Machine-learning estimates for possibly hypothetical materials (not simulated directly).

When Ca2PdCuGe (Imm2) is calculated with ML-r2SCAN, the interband ε2 (3 eV) is 7.74.
We ran ML-r2SCAN+rVV10 on CuInZrTeSe₂ (Cmcm) and found that its highest plasma frequency is 0.39 eV.